Values estimated by a neural network for materials that may not exist.

film of Tl (0001) on CaF2 (111) | ML-r2SCAN+rVV10 (remark: this method failed a lab check) | contact angle 112 deg